Estimates for ideal, clean interfaces

crystal  method  remark  ideal work of separation [J/m2]
TiSi₂ (001) (Fddd) on top of RuAl₂ (001) (Fddd)  estimated r²SCAN+rVV10  this method failed a lab check: work of separation  3.89
LaPO₄ (010) with a La (111) overlayer  estimated r²SCAN+rVV10  this method failed a lab check: a work of adhesion's change between two substrates  0.96